Estimated by a model fitted to DFT

When Fm-3m Au(110) on P213 RhSi(110) is calculated with estimated r2SCAN+rVV10, the work of separation W_sep is 2.5 J/m^2.
We ran estimated r2SCAN+rVV10 on P3121 IrGe4(0001) on R-3m PdCoO2(0001) and found that its work of separation W_sep is 4.1 J/m^2.
We ran estimated r2SCAN+rVV10 on rhombohedral Ga2O3(0001) covered by hexagonal Ru(0001) (remark: this method failed a lab check: work of separation) and found that its work of separation W_sep is 1.6 J/m^2.
When hexagonal Hf(10-11) covered by monoclinic MoO2(010) is calculated with estimated r2SCAN+rVV10, the work of separation W_sep is 3.9 J/m^2.
We ran estimated r2SCAN+rVV10 on monoclinic La2SiO5(10-1) covered by orthorhombic BaTiO3(100) and found that its work of separation W_sep is 1.5 J/m^2.
When C2/m NbSb2(10-1) on Cmcm CaAg(111) is calculated with estimated r2SCAN+rVV10, the work of separation W_sep is 1.9 J/m^2.
When trigonal Si3N4(10-10) covered by orthorhombic Ir3Si4(100) is calculated with estimated r2SCAN+rVV10 (remark: this method failed a lab check: work of separation), the work of separation W_sep is 2.9 J/m^2.
When cubic Nb3Sn(111) covered by tetragonal TaNi2(110) is calculated with estimated r2SCAN+rVV10, the work of separation W_sep is 4.5 J/m^2.
When orthorhombic Nb2C(011) covered by monoclinic Ir4Si5(001) is calculated with estimated r2SCAN+rVV10, the work of separation W_sep is 3.5 J/m^2.
When cubic Li2S(110) covered by cubic Ag(100) is calculated with estimated r2SCAN+rVV10 (remark: this method failed a lab check: work of separation), the work of separation W_sep is 0.8 J/m^2.
We ran estimated r2SCAN+rVV10 on Pbam Ti9Se2(010) on P4/nmm LaOF(100) (remark: this method failed a lab check: work of separation) and found that its work of separation W_sep is 1.4 J/m^2.
When Pb(001) on TiO2(110) (brookite structure) is calculated with estimated r2SCAN+rVV10 (remark: this method failed a lab check: a work of adhesion's change between two substrates), the work of separation W_sep is 0.4 J/m^2.
When cubic HfPdSn(100) covered by cubic Mo(100) is calculated with estimated r2SCAN+rVV10 (remark: this method failed a lab check: work of separation), the work of separation W_sep is 4.8 J/m^2.
When trigonal ThCu2P2(0001) covered by cubic TiN(100) is calculated with estimated r2SCAN+rVV10 (remark: this method failed a lab check: work of separation), the work of separation W_sep is 1.1 J/m^2.
When tetragonal BiOCl(001) covered by tetragonal NaMgAs(101) is calculated with estimated r2SCAN+rVV10, the work of separation W_sep is 0.4 J/m^2.
We ran estimated r2SCAN+rVV10 on I4/mmm WSi2(001) on Pna21 BeSiN2(100) (remark: this method failed a lab check: work of separation) and found that its work of separation W_sep is 2.4 J/m^2.
We ran estimated r2SCAN+rVV10 on P6/mmm LaZn5(0001) on I4/mmm Mn2Au(110) and found that its work of separation W_sep is 2.7 J/m^2.
When orthorhombic SrZrO3(010) covered by cubic Ge(110) is calculated with estimated r2SCAN+rVV10, the work of separation W_sep is 0.9 J/m^2.
We ran estimated r2SCAN+rVV10 on rhombohedral NdAlO3(01-12) covered by monoclinic ZrSe3(001) and found that its work of separation W_sep is 0.6 J/m^2.
We ran estimated r2SCAN+rVV10 on Fm-3m SrF2(111) on F-43m BeS(110) and found that its work of separation W_sep is 0.8 J/m^2.
When cubic TiN(100) covered by cubic ScNi2(100) is calculated with estimated r2SCAN+rVV10, the work of separation W_sep is 2.4 J/m^2.
We ran estimated r2SCAN+rVV10 on orthorhombic As2O5(101) covered by orthorhombic FeAl3Si2(110) (remark: this method failed a lab check: work of separation) and found that its work of separation W_sep is 3.3 J/m^2.
When cubic RuAl(100) covered by hexagonal TaB2(10-12) is calculated with estimated r2SCAN+rVV10, the work of separation W_sep is 5.1 J/m^2.
When orthorhombic ScGe(111) covered by orthorhombic TaNi3(010) is calculated with estimated r2SCAN+rVV10, the work of separation W_sep is 3.5 J/m^2.
When Ti(0001) on ZrSiO4(101) (zircon structure) is calculated with estimated r2SCAN+rVV10 (remark: this method failed a lab check: a work of adhesion's change between two substrates), the work of separation W_sep is 2.5 J/m^2.
When hexagonal CuAlO2(10-10) covered by cubic K(110) is calculated with estimated r2SCAN+rVV10 (remark: this method failed a lab check: work of separation), the work of separation W_sep is 0.7 J/m^2.
We ran estimated r2SCAN+rVV10 on orthorhombic LaFeO3(100) covered by orthorhombic Pd3B(001) (remark: this method failed a lab check: work of separation) and found that its work of separation W_sep is 1.8 J/m^2.
We ran estimated r2SCAN+rVV10 on Pmmn Cu3Al(100) on P3121 GeO2(10-11) (remark: this method failed a lab check: work of separation) and found that its work of separation W_sep is 1.9 J/m^2.
We ran estimated r2SCAN+rVV10 on cubic BeS(110) covered by hexagonal WC(10-10) (remark: this method failed a lab check: work of separation) and found that its work of separation W_sep is 1 J/m^2.
We ran estimated r2SCAN+rVV10 on C2/c CaAl4O7(100) on I-42d CuAlTe2(001) and found that its work of separation W_sep is 0.5 J/m^2.
When Pm-3m TiTc(111) on Cmcm TaB(010) is calculated with estimated r2SCAN+rVV10, the work of separation W_sep is 5.7 J/m^2.
When Fm-3m InTe(110) on Pm-3m NdZn(100) is calculated with estimated r2SCAN+rVV10, the work of separation W_sep is 2 J/m^2.